A fitted model's guesses for materials that may not exist

Crystal; Method; Remark; Result
S0.63Al0.19Ge0.18 glass; ML-r²SCAN+D3; a learned potential made the glass; predicted gap without tail states 2.48 eV
Te0.76Ge0.24 glass; ML-r²SCAN+D3; a learned potential made the glass; predicted gap without tail states 0.92 eV
amorphous Al54Si46 oxynitride with 16% N; ML-r²SCAN; a learned potential made the glass; predicted gap with tail states 3.68 eV
amorphous Se11Si7Te82; ML-r²SCAN+D3; a learned potential made the glass; predicted gap without tail states 0.95 eV
Sr0.46Si0.36Al0.18Ox glass; ML-HSE06; a learned potential made the glass; predicted gap with tail states 5.21 eV
Se0.5Si0.29As0.13S0.08 glass; ML-r²SCAN+D3; a learned potential made the glass; predicted gap without tail states 2.21 eV
Si0.5Al0.44Y0.06Ox glass; ML-HSE06; a learned potential made the glass; predicted gap with tail states 5.72 eV
S0.68Ge0.21As0.11 glass; ML-r²SCAN+D3; a learned potential made the glass; predicted gap without tail states 2.41 eV
aluminum tantalum oxynitride glass (Al0.97Ta0.03O0.846N0.456); ML-HSE06; a learned potential made the glass; predicted gap with tail states 3.88 eV
amorphous Ga24Si5Se58Te13; ML-HSE06; a learned potential made the glass; predicted gap without tail states 1.90 eV
silicon aluminum tantalum oxynitride glass (Si0.51Al0.36Ta0.13O1.302N0.389); ML-HSE06; a learned potential made the glass; predicted gap with tail states 3.98 eV
amorphous Sb32Si19Te49; ML-r²SCAN+D3; a learned potential made the glass; predicted gap without tail states 1.10 eV
amorphous Se85Ti15 oxide; ML-HSE06; a learned potential made the glass; predicted gap with tail states 4.02 eV
Y0.39Si0.29Al0.17La0.15Ox glass; ML-HSE06; a learned potential made the glass; predicted gap with tail states 5.54 eV
Si0.6Y0.34Ti0.06Ox glass; ML-HSE06; a learned potential made the glass; predicted gap with tail states 4.91 eV
Si0.62La0.38Ox glass; ML-HSE06; a learned potential made the glass; predicted gap with tail states 5.80 eV
amorphous Si54Al46 oxide; ML-HSE06; a learned potential made the glass; predicted gap with tail states 5.76 eV
amorphous La71Si29 oxide; ML-r²SCAN; a learned potential made the glass; predicted gap with tail states 4.24 eV
Se0.69S0.22Sb0.09 glass; ML-r²SCAN+D3; a learned potential made the glass; predicted gap without tail states 1.50 eV
Si0.5Mg0.35Sr0.15Ox glass; ML-r²SCAN; a learned potential made the glass; predicted gap with tail states 4.32 eV
germanium tantalum aluminum oxynitride glass (Ge0.46Ta0.4Al0.14O1.395N0.49); ML-HSE06; a learned potential made the glass; predicted gap with tail states 3.55 eV
amorphous Mg58Si35Al7 oxide; ML-HSE06; a learned potential made the glass; predicted gap with tail states 5.19 eV
amorphous Sb29S24Al10Te33Se4; ML-HSE06; a learned potential made the glass; predicted gap without tail states 1.68 eV
Y0.55Ta0.45Ox glass; ML-HSE06; a learned potential made the glass; predicted gap with tail states 4.92 eV